Estimates, from a fitted model

# ML-estimated enthalpy of formation [eV per atom]; ML-estimated room-temperature thermal conductivity [W m⁻¹ K⁻¹]; ML-estimated atomic volume [Å³]; ML-estimated Debye temperature [K]
Na2O2S, -1.7, 2.47, 14.92, 386
RbAu2Br7, -0.56, 0.400, 32.3, 105
RbRh3 (space group I4/mcm), 0.19, 20.0, 20.1, 218
La4Ce15Br22, -1.8, 0.92, 31.4, 168
In3Rh2, -0.48, 33.7, 18.54, 275
SPb2O4, -1.4, 1.14, 16.63, 194
NiBaC, -0.13, 3.58, 20.5, 251
Zn2C, 0.15, 13.6, 11.80, 506
Al3Ru, -0.53, 9.8, 15.44, 485
BaPd, -0.58, 1.37, 30.4, 159
ZrGeF6, -3.2, 1.49, 14.31, 289
S0.92Bi0.08O3 (space group #14), -1.2, 2.96, 13.75, 264
CaCu, -0.10, 89, 25.1, 238
Ag3S2, -0.11, 0.460, 19.53, 175
Cs2Ga2In2O7, -2.0, 2.56, 16.43, 302
SrCe0.88Y0.12O2.975, -3.5, 3.07, 15.57, 407